Machine-learned estimates follow: all values approximate what the named method would give, and none is a calculation or measurement. Some random noise has been added.

ML-estimated HSE06 | the nearest-neighbour configuration of Ga on the Si sublattice and Te on a host lattice site in Si (Fd-3m) | association energy (energy released on pairing, with all species neutral) | 2.5 eV
Based on ML-estimated r2SCAN, the interface segregation energy for As on a host lattice site at an interface site in the ScIr/Si(110) stack (remark: an idealized interface) is estimated at -1.15 eV.
The short answer is that the ML-estimated HSE06 binding energy for a single H interstitial and the Y-on-B substitution in adjacent positions in the cubic BN lattice (remark: all defects neutral) is 1.2 eV.
For reference, the ML-estimated r2SCAN interfacial segregation energy (energy at the preferred interface site, taking the semiconductor interior as zero) for one C atom in place of a host Si atom at the boundary between Si(001) and a film of Lu (remark: an idealized interface) is -1.17 eV.
